BaFe(AsO4)2 (C2/m), T/K = 300 by ML-r2SCAN+U -> k_L (no isotope scattering) 1.96 W/m·K
Gd3YO6 (Ia-3), at 300 K by ML-r²SCAN -> k_L (no isotope scattering) 10.4 W/m·K